ML estimates for known or invented materials.

rhombohedral Au3InBi2 [R-3m] by ML-DFT-r2SCAN => shear modulus μ 17.7 GPa
monoclinic K2Ca3Si3O10 [C2/c], (10-1) slab by ML-DFT-r2SCAN => VBM depth below vacuum 4.98 eV
trigonal CsKSeO3 [P-3m1] by ML-DFT-r2SCAN => ΔHf -1.60 eV atom⁻¹
monoclinic C9H18S5 [P2_1] by ML-DFT-HSE06 => predicted band-gap energy 4.44 eV